Machine-learning estimates, not calculations

compound, method, work of separation W_sep [J/m^2]
Fm-3m KCl(100) on P2/c ZnWO4(110), ML-r²SCAN+rVV10, 0.55
Fm-3m ThN(110) on Pnma Nb2C(100), ML-r²SCAN+rVV10, 4.25